These calculated values have been blurred a little, so none is exact.

[approximate DFT (r2SCAN)] The energy relative to the main interface site (in place of Si, in the first atomic layer of Si0.5Ge0.5) for nitrogen occupying Ge or Si lattice sites at the interface of Si$_{0.5}$Ge$_{0.5}$ on (110)-oriented silicon (sheet concentration of 1.19×10¹⁴ atoms/cm²) (remark: another sort of site lies lower; the alloy is an ordered stand-in) is about 0.09 eV.
Checked the approximate DFT (r2SCAN) energy relative to the main interface site (in place of Ge, in the interior of Si0.25Ge0.75) for substitutional S on Ge or Si sites at the Ge/Si$_{0.25}$Ge$_{0.75}$(001) interface (sheet concentration of 1.59×10¹⁴ atoms/cm²) (remark: the alloy is an ordered stand-in) and got about -0.02 eV.
Q: What is the approximate DFT (r2SCAN) energy relative to the main interface site (in place of Sb, in the first atomic layer of GaSb) for P incorporated on the Sb sublattice at the InAs-on-GaSb(001) interface (sheet concentration of 1.33×10¹⁴ atoms/cm²)? A: 0.00 eV.
[approximate hybrid DFT (HSE06)] The energy relative to the main interface site (in place of Si, in the third atomic layer of Si) for carbon occupying Ge or Si lattice sites at the interface of Si$_{0.5}$Ge$_{0.5}$ on (001)-oriented silicon (sheet concentration of 1.69×10¹⁴ atoms/cm²) (remark: the alloy is an ordered stand-in) is about 0.01 eV.
With approximate DFT (r2SCAN), the energy relative to the main interface site (in place of N, in the interior of AlN) for O incorporated on the N sublattice at the AlN-on-GaN(0001) interface (sheet concentration of 2.85×10¹⁴ atoms/cm²) is 0.48 eV.
Note on phosphorus substituted for germanium or silicon at the interface of Ge grown on Si(111) (sheet concentration of 1.95×10¹⁴ atoms/cm²): energy relative to the main interface site (in place of Si, in the interior of Si) with approximate hybrid DFT (HSE06) is about -0.04 eV.
For the energy relative to the main interface site (in place of Si, in the interior of Si) of Sb in place of Ge or Si at the interface of Ge on Si(110) (1.59×10¹⁴ per cm²), approximate hybrid DFT (HSE06) yields -0.01 eV.
The predicted energy relative to the main interface site (in place of Ge, in the interior of Ge) for beryllium substituted for germanium or silicon at the interface of Ge grown on Si(110) (sheet concentration of 1.59×10¹⁴ atoms/cm²), using approximate DFT (r2SCAN), is about -0.14 eV.
We report the approximate DFT (r2SCAN) energy relative to the main interface site (in place of Ga, in the first atomic layer of GaN) for Be replacing Ga or In at the interface of In$_{0.25}$Ga$_{0.75}$N grown on GaN(0001) (sheet concentration of 2.85×10¹⁴ atoms/cm²) as 0.2 eV.
Density functional theory with approximate hybrid DFT (HSE06) puts the energy relative to the main interface site (in place of Ga, in the interior of GaSb) for Zn incorporated on the Ga sublattice at the InAs-on-GaSb(001) interface (sheet concentration of 1.33×10¹⁴ atoms/cm²) at 0.02 eV.
What does approximate DFT (r2SCAN) give for the energy relative to the main interface site (in place of In, in the interior of InP) of Cd in place of Ga or In at the interface of In0.5Ga0.5As on InP(001) (1.43×10¹⁴ per cm²)? about 0.1 eV.
The approximate DFT (r2SCAN) prediction for the energy relative to the main interface site (in place of Si, in the second atomic layer of Si0.75Ge0.25) of boron occupying Ge or Si lattice sites at the interface of Si$_{0.75}$Ge$_{0.25}$ on (001)-oriented silicon (sheet concentration of 1.69×10¹⁴ atoms/cm²) (remark: the alloy is an ordered stand-in) is -0.01 eV.
The approximate hybrid DFT (HSE06) result for the energy relative to the main interface site (in place of Ga, in the third atomic layer of GaAs) of Mn replacing Al or Ga at the interface of Al$_{0.25}$Ga$_{0.75}$As grown on GaAs(001) (sheet concentration of 1.56×10¹⁴ atoms/cm²) is about 0.05 eV.
When Li as an interstitial at the interface of Si on Si0.75Ge0.25(001) (1.66×10¹⁴ per cm²) (remark: the alloy is an ordered stand-in) is treated with approximate DFT (r2SCAN), the energy relative to the main interface site (as an interstitial, in the interior of Si) is 0.03 eV.
We report the approximate DFT (r2SCAN) energy relative to the main interface site (in place of As, in the interior of AlAs) for O incorporated on the As sublattice at the AlAs-on-GaAs(001) interface (sheet concentration of 1.56×10¹⁴ atoms/cm²) (remark: a nearly equal site gives another shift) as 0.07 eV.
Applied to Cu as an interstitial at the interface of Ge on Si(110) (1.59×10¹⁴ per cm²) (remark: another sort of site lies lower), approximate DFT (r2SCAN) gives the energy relative to the main interface site (as an interstitial, in the interior of Si) as about 0.0 eV.
Method: approximate hybrid DFT (HSE06); property: energy relative to the main interface site (in place of Ga, in the second atomic layer of In0.5Ga0.5As); structure: Zn replacing Ga or In at the interface of In$_{0.5}$Ga$_{0.5}$As grown on InP(001) (sheet concentration of 1.43×10¹⁴ atoms/cm²); value: 0.0 eV.
The approximate hybrid DFT (HSE06) prediction for the energy relative to the main interface site (in place of Si, in the second atomic layer of Si0.5Ge0.5) of gallium occupying Ge or Si lattice sites at the interface of Si$_{0.5}$Ge$_{0.5}$ on (111)-oriented silicon (sheet concentration of 1.95×10¹⁴ atoms/cm²) (remark: the alloy is an ordered stand-in) is 0.0 eV.
